We used a machine-learned model to estimate what the named method would give for every value below; these are not calculations or measurements. Some random noise has been added.

What does ML-r2SCAN give for the relaxed film-substrate work of separation of HfSi(111) (FeB structure) coated with Zn(0001), with 4.1e14 atoms/cm² of S at the boundary (remark: not checked against measurements)? 0.7 J/m2.
For a system consisting of Co(0001)/corundum-type In2O3(01-12) with an amount of Cl equivalent to 0.35 ML between film and substrate (remark: this method failed a lab check: a work of adhesion's change between two substrates), the ML-r2SCAN+rVV10 relaxed adhesion energy (work per area to split the interface, minimized over which surface keeps the impurity) is 0.48 J/m2.
The relaxed separation work that ML-r2SCAN+rVV10 assigns to the RuAl(110)/MgAl2O4(001) (spinel structure) interface after the addition of S impurities at 8.4e14 cm⁻² (remark: this method failed a lab check: a work of adhesion's change between two substrates) is 0.5 J/m2.
System: Ni(001) on fluorite-type CaF2(111) with 1.1e15 Cl atoms per square centimetre between them (remark: this method failed a lab check: a work of adhesion's change between two substrates); functional: ML-r2SCAN+rVV10; relaxed separation work: 0.2 J/m².
The ML-r2SCAN number for the separation energy per unit area (after relaxation, impurity kept on the side that minimizes the energy) of an interface holding 0.09 ML of N between Ni(111) and RuO2(100) (rutile structure) (remark: not checked against measurements) is 2.0 J/m².
The ML-r2SCAN number for the relaxed adhesion energy (work per area to split the interface, minimized over which surface keeps the impurity) of a layer of Fe(110) on a substrate of rock salt-type NaCl(110) with 6.1e14 atoms/cm² of Al sandwiched between them (remark: not checked against measurements) is about 0.2 J/m².
Q: What is the ML-r2SCAN relaxed separation work for Cr(110) on VSi-ended A15-type V3Si(001) with N at an areal density of 10.7 nm^-2 where the two meet (remark: not checked against measurements)? A: 3.50 J/m2.
